Neural-network predictions (not calculations):

ML-r2SCAN with HSE06 band edges run on cubic PtGeS (P213, #198), aluminum at the germanium position (remark: further charges may be stable) finished: (−/0) level relative to the valence band maximum = 0.00 eV